Neural-network predictions:

Compound & Symmetry & Method & States at the Fermi level [per eV per atom] \\
\hline
Y$_{6}$BiS$_{4}$ & Cmcm & ML-r²SCAN & 0.511 \\
Pt$_{3}$Ag & Cmmm & ML-r²SCAN & 0.84 \\
CaLaPrScRh$_{2}$ & R3m & ML-r²SCAN & 0.73 \\
K$_{3}$Pt$_{6}$AuB$_{2}$ & R$\bar{3}$m & ML-r²SCAN & 0.223 \\
HfNbS$_{4}$ & P2$_{1}$/c & ML-r²SCAN & 0.371 \\
Rb5CuPd2 & P63/mmc & ML-r2SCAN+rVV10 & 0.350 \\
La$_{2}$CaCuB & P4/mmm & ML-r²SCAN & 0.94 \\
Ti$_{4}$MnGa$_{3}$Sn & R3m & ML-r²SCAN & 0.506 \\
TlTe$_{6}$Mo$_{15}$P$_{13}$ & P4/nmm & ML-r²SCAN & 0.396 \\
Ba$_{2}$PdZn$_{4}$Al$_{3}$ & P$\bar{4}$m2 & ML-r²SCAN & 0.457 \\
CaAu5In2 & C2 & ML-r²SCAN & 0.314 \\
Y4Ir3Ge & Pmm2 & ML-r²SCAN & 0.533 \\
Al4CuIn & P21/m & ML-r²SCAN & 0.349 \\
Y$_{2}$PdCu & Fm$\bar{3}$m & ML-r²SCAN & 0.635 \\
Al14PtCu & Amm2 & ML-r²SCAN & 0.326 \\
Pd$_{3}$Ag$_{4}$Au$_{4}$ & Immm & ML-r²SCAN & 0.278 \\
CaIn$_{2}$Ga & I4/mmm & ML-r²SCAN & 0.426 \\
Sc$_{3}$Ag$_{2}$Al & P4/mmm & ML-r²SCAN & 0.660 \\
Ba$_{7}$B$_{7}$Te$_{5}$Ru$_{10}$ & P$\bar{1}$ & ML-r2SCAN+rVV10 & 0.340 \\
RuW$_{3}$Os$_{4}$ & Pmmm & ML-r²SCAN & 0.72 \\
Ag$_{2}$RhO$_{2}$(SeO$_{4}$) & P4/mmm & ML-r2SCAN+U & 0.372 \\
Ba8PaCu4Pd5 & P-3m1 & ML-r²SCAN & 0.567 \\
SrRu3Dy2 & C2 & ML-r²SCAN & 0.605 \\
FeSn2Si & Ama2 & ML-r²SCAN & 0.375 \\